Estimates for ideal, clean interfaces

At the ML-estimated r²SCAN+rVV10 level, I41/amd Sn(100) on P-4m2 AlInAs2(100) [zincblende (110)] (remark: this method failed a lab check: work of separation) shows a work of separation (WoS) of 0.8 J m⁻².